Machine-learning estimates, not calculations

- Cmc21 Ge2ON2(010) on P2/c InTaO4(010): ML-estimated r2SCAN+rVV10 ideal work of separation 2.1 J/m2